Machine-learning estimates, not calculations

Ca(111) on Sr-ended SrVO3(001) (cubic perovskite structure) was studied in ML-r2SCAN+rVV10 (remark: this method has passed no lab check, and failed one on pairs that react), where its W_sep equals 0.8 J/m².

a monoclinic Sr2Ru3O10 (10-1)/tetragonal PbClF (001) stack was studied in ML-r2SCAN+rVV10 (remark: this method failed a lab check: work of separation), where its W_sep equals 0.5 J/m².

Within ML-r2SCAN+rVV10, a bcc Cr (100)/orthorhombic SrZrO3 (010) stack (remark: this method failed a lab check: work of separation) is found to have a W_sep of 1.9 J/m².

Within ML-r2SCAN+rVV10, C2/m Al2O3(100) on I-42d ZnSnP2(100) is found to have a W_sep of 0.2 J/m².

Within ML-r2SCAN+rVV10, a trigonal MgI2 (0001)/cubic Rb2O (111) stack is found to have a W_sep of 0.2 J/m².

Within ML-r2SCAN+rVV10, Ba(110) on Ta-ended Ta2AlC(0001) (211 MAX structure) (remark: this method has passed no lab check, and failed one on pairs that react) is found to have a W_sep of 1.9 J/m².

Within ML-r2SCAN+rVV10, a hexagonal BaAg5 (0001)/cubic V3Sn (100) stack is found to have a W_sep of 2.2 J/m².

I41/amd Sn(110) on Fm-3m LiI(111) was studied in ML-r2SCAN+rVV10 (remark: this method failed a lab check: work of separation), where its W_sep equals 0.3 J/m².

Within ML-r2SCAN+rVV10, F-43m GaAs(100) on Fm-3m LiBr(100) is found to have a W_sep of 0.5 J/m².

Ni (111) bonded to molybdite-type MoO3 (100) was studied in ML-r2SCAN+rVV10 (remark: this method failed a lab check: a work of adhesion's change between two substrates), where its W_sep equals 1.2 J/m².

an orthorhombic Ru2Si (010)/tetragonal Mo3B2 (110) stack was studied in ML-r2SCAN+rVV10, where its W_sep equals 5.5 J/m².

Within ML-r2SCAN+rVV10, a tetragonal CuAl2 (110)/C15 YPt2 (111) stack is found to have a W_sep of 3.6 J/m².

Within ML-r2SCAN+rVV10, P6/mmm YSi2(10-11) on Fm-3m Au(111) is found to have a W_sep of 2.1 J/m².

Y (0001) bonded to B-terminated aluminium diboride-type ScB2 (11−21) was studied in ML-r2SCAN+rVV10 (remark: this method has passed no lab check, and failed one on pairs that react), where its W_sep equals 3.9 J/m².

Cmcm Y3Ge4(001) on I41/a CaZnF4(001) was studied in ML-r2SCAN+rVV10 (remark: this method failed a lab check: work of separation), where its W_sep equals 1.5 J/m².

an orthorhombic YSi (111)/hexagonal Pt2Si3 (0001) stack was studied in ML-r2SCAN+rVV10, where its W_sep equals 2.6 J/m².